Approximate values from a learned model for real and hypothetical materials (not first-principles results)

[ML-r²SCAN+rVV10] FrPaO3 (Pm-3m): CBM effective mass = 11 m_e
[ML-r²SCAN+rVV10] O₁₃H₁₂Br₂N₂Zn (P-1): CBM effective mass = 4 m_e
[ML-r2SCAN] ordered Sr₀.₂₅Ca₀.₇₅Si₄O₉ (P-1): CBM effective mass = 0.5 m_e
[ML-r2SCAN] Er₂CuGaS₅ (Cmc2₁): CBM effective mass = 0.5 m_e
[ML-r²SCAN+rVV10] C10H4N2S6 (P-1): CBM effective mass = 4 m_e
[ML-r2SCAN] Li₄MgSO₆ (Aem2): CBM effective mass = 0.7 m_e
[ML-r2SCAN] BaSc4Si5O17 (P321): CBM effective mass = 6 m_e
[ML-r²SCAN+rVV10] In₂₇P₂₆N (F-43m): CBM effective mass = 0.08 m_e
[ML-r²SCAN+rVV10] C₁₃H₁₈Br₄O₃ (C2/c): CBM effective mass = 6 m_e
[ML-r2SCAN] Be₂Am₂GeO₇ (P-42₁m): CBM effective mass = 20 m_e
[ML-r²SCAN+rVV10] NaGdTe₂ (R-3m): CBM effective mass = 0.6 m_e
[ML-r²SCAN+rVV10] Ti₁₀H₁₄MnN₄O₈ (P2): CBM effective mass = 5 m_e
[ML-r²SCAN+U] BeLa2VO6 (P21/c): CBM effective mass = 4 m_e
[ML-r2SCAN] Sr₃Mg₃TiSn₂N₈ (P1): CBM effective mass = 0.4 m_e
[ML-r²SCAN+rVV10] Mg₇Zn₈AlOF₃₁ (Cmm2): CBM effective mass = 0.5 m_e
[ML-r2SCAN] BaB₂O₃F₂ (P31m): CBM effective mass = 0.6 m_e
[ML-r²SCAN+rVV10] C₅H₇O₂Tl (Iba2): CBM effective mass = 1.8 m_e
[ML-r2SCAN] Ta₂O₅ (C2/m): CBM effective mass = 0.7 m_e
[ML-r2SCAN] Cs₃Sc(NbO₄)₂ (P2₁): CBM effective mass = 1.3 m_e
[ML-r²SCAN+rVV10] RbScS₂ (C2/c): CBM effective mass = 1.4 m_e
[ML-r2SCAN] V₂MgSiSe₄ (Pmn2₁): CBM effective mass = 1.4 m_e
[ML-r²SCAN+rVV10] C₅K₉DyN₂O₈ (C222₁): CBM effective mass = 3 m_e
[ML-r2SCAN] Sr₂GdAsO₆ (Cmc2₁): CBM effective mass = 0.5 m_e
[ML-r²SCAN+U+rVV10] ZnCoNiAg₂PdF₁₀ (P1): CBM effective mass = 8 m_e